Estimated by a model fitted to DFT

hafnium orthosilicate (I41/amd), Ta at the Hf position complexed with La at the Hf position (Ta_Hf–La_Hf) / estimated HSE06 (remark: shallow levels aren't counted) / transition level above valence band (0/-1): 5.15 eV
indium gallium zinc oxide (P2/m), O-on-Ga antisite defect complexed with Hf at the Ga position (O_Ga–Hf_Ga), ordered alloy phase / ML-predicted HSE06 (remark: shallow levels aren't counted) / transition level above valence band (+1/0): 2.1 eV
alpha-quartz silicon dioxide, interstitial Na atom complexed with an interstitial Li atom (Na_i–Li_i) / estimated HSE06 (remark: shallow levels aren't counted) / transition level above valence band (+2/0): 5.12 eV
β-gallia, N at the O position complexed with As at the Ga position (N_O–As_Ga) / surrogate HSE06 (remark: shallow levels aren't counted) / transition level above valence band (+3/+2): 0.79 eV